According to an ML model of a learned potential, glassy MgO–TeO2–TiO2 (67 mol% MgO, 27 mol% TeO2, 6 mol% TiO2) has a density of 3.92 g/cm³.
At the ML model of a learned potential level, glassy Ge26S74 (at.%) shows a density of 2.27 g/cm³.